# Approximate values from a learned model (not first-principles results)

[ML-r²SCAN+rVV10 with HSE06 band edges] orthorhombic Cu3PSe4(010) with a rhombohedral KPrS2(0001) overlayer (remark: 4f levels left out): valence band lineup (KPrS2 measured from Cu3PSe4) = 0.68 eV
[ML-DFT-HSE06] SrAlSiN3 (space group Pmc2_1), (120) slab, from the bulk band edges: IP = 4.56 eV
[ML-DFT-r2SCAN] AlHf2GaN (space group Cmcm), (100) slab: E_vac − EF = 3.86 eV
[ML-DFT-r2SCAN] PbMg2O4 (space group Ama2), neutral O monovacancy, O-rich growth conditions: formation energy = 2.07 eV
[ML-DFT-r2SCAN] Y4PdPt3 (space group Pm), Pt and Pd on each other's sites, charge: 0: total energy change on exchanging the positions of two nearby atoms = 0.19 eV
[ML-r²SCAN+rVV10] SbTeSeO2F3 (space group Cc): K0 = 26.2 GPa
[an ML model of a dielectric-dependent hybrid with spin–orbit coupling] interface of LaScO3 with BaxPb1−xHfO3 (x = 0.5) grown on KNbO3(001) (remark: this method failed a lab check): valence band lineup (LaScO3 measured from Ba0.5Pb0.5HfO3) = -0.45 eV
[ML-r²SCAN+rVV10] Ba6N3P (space group P2_1/c): average electron effective mass = 0.51 mₑ
[ML-DFT-r2SCAN] Sc8Ti2Se4S5 (space group P1), (1-10) slab: E_vac − EF = 3.04 eV
[ML-r²SCAN+rVV10] amorphous Sn55In27Zr14Ga4 oxide (remark: a learned potential made the glass): formation energy per atom = -2.04 eV per atom
[ML-r²SCAN+rVV10 with HSE06 band edges] orthorhombic Rb2P3(111) with a rhombohedral TlErS2(0001) overlayer (remark: 4f levels left out): valence band lineup (TlErS2 measured from Rb2P3) = -0.51 eV
[ML-r²SCAN+rVV10] C4H14GaN (space group Pnma): average electron effective mass = 0.99 mₑ